Machine-learning estimates, not calculations

| compound | symmetry | case | method | result |
|---|---|---|---|---|
| baddeleyite-type HfO2 | - | extra, interstitial F atom beside a Te_O substitution | estimated HSE06 | binding energy for all-neutral constituents 1.84 eV |
| α-Al2O3 | - | P on O's site next to Y on Al's site | estimated HSE06 | binding energy (Fermi level at mid-gap) 0.09 eV |
| 3C-SiC | F-43m | Be_Si-Hf_C pair | ML-predicted HSE06 | binding energy of the complex formed via Be_Si(-1) + Hf_C(+1) → Be_Si–Hf_C(0) 3.32 eV |